Wherever a method is named below, the value is a machine-learned estimate of what it would give, not a calculation or measurement. Some random noise has been added.

According to ML-predicted HSE06, the pair binding energy (energy of the isolated neutral defects minus that of the neutral pair) for a pair of adjacent defects in SiGe, ordered as zinc blende (the real alloy is random) comprising a single C interstitial and Y occupying one Si site equals 1.2 eV.
Going by ML-predicted r2SCAN, the work of separation (relaxed separated slabs minus the joined interface, per unit area, with the impurity on its preferred side) for Rh(111) on rutile-type OsO2(101) with 1.3e15 N atoms per square centimetre where the two meet (remark: not checked against measurements) should be 0.4 J/m2.
Applied to a layer of Be(0001) on a substrate of NiSi2(110) (fluorite structure) with Cl at a coverage of 1/2 ML sandwiched between them (remark: not checked against measurements), ML-predicted r2SCAN gives the work of separation (relaxed separated slabs minus the joined interface, per unit area, with the impurity on its preferred side) as 0.33 J/m².
In ML-predicted r2SCAN, the minimum segregation energy (interface minus semiconductor interior, at the most favourable site) associated with the Cu interstitial sitting between the LaB6 (relaxed from COD 2104747) film and the Si(111) surface (remark: an idealized interface) is -1.0 eV.
Note that the ML-predicted r2SCAN best-site segregation energy for an interstitial Cr atom at the interface of YZn (relaxed from COD 1541248) on Si(001) (remark: an idealized interface) is -2.3 eV.
If ML-predicted r2SCAN is used for an interface between Nb3Ir (relaxed from COD 4124664) and Si(111) containing one Te atom in place of a host Si atom (remark: an idealized interface), the resulting segregation energy per dopant atom is about -1.74 eV.
In ML-predicted HSE06, the full dissociation energy (cost of separating the cluster into a vacancy and individual dopants, all neutral) associated with the dopant-decorated vacancy SeSn3V in germanium is about 4.12 eV.
For the association energy (energy released on pairing, with all species neutral) for an interstitial Au atom in the first coordination shell of one Ta atom in an interstitial position in silicon, the ML-predicted HSE06 value is 1.1 eV.
The entry for a defect pair in germanium with substitutional Ag on the Ge site next to a vacancy records the ML-predicted HSE06 pair dissociation energy (energy needed to split the neutral pair into isolated neutral defects) as 2.0 eV.
Estimated work of separation (relaxed separated slabs minus the joined interface, per unit area, with the impurity on its preferred side) for the TiN(001)/HfO2(100) (polar orthorhombic hafnia structure) interface with 11.9 atoms/nm² of N (remark: not checked against measurements) (ML-predicted r2SCAN): 0.0 J/m2.
Q: What is the ML-predicted HSE06 defect binding energy (pair and separate parts all uncharged, positive means bound) for substitutional Ca on the Ge site directly beside a single Fe interstitial in SiGe (F-43m)? A: 2.3 eV.
Note on one Zn atom in an interstitial position and an interstitial Co atom in adjacent positions in the CdTe lattice (remark: all defects neutral): pair binding energy with ML-predicted HSE06 is about 1.5 eV.
For F at an interstitial site added to a single Be3V defect in germanium, ML-predicted HSE06 gives the interstitial detachment energy (cost of moving the added interstitial far from the cluster, all species neutral) as 3.25 eV.
The ML-predicted r2SCAN+rVV10 functional places the work of separation for the Sr(001)/ZrN(110) (rock salt structure) stack with O at 8.3 atoms per nm² between the layers (remark: this method has passed no lab check, and failed one on pairs that react) at about 2.27 J/m2.
With the ML-predicted HSE06 functional, the association energy (energy released on pairing, with all species neutral) for Be on the Si sublattice and the vanadium-on-Si substitution on neighbouring sites in β-Si3N4 works out to 5.0 eV.
In the case of the Ni(001)/TiO2-ended cubic perovskite-type BaTiO3(001) interface with 10.1 atoms/nm² of B (remark: not checked against measurements), the work of separation after relaxation from ML-predicted r2SCAN is about 1.7 J/m2.
Q: What is the ML-predicted HSE06 neutral complex binding energy for a defect pair in SiGe, ordered as zinc blende (the real alloy is random) with Sc at an interstitial site next to interstitial Pd? A: about 1.1 eV.
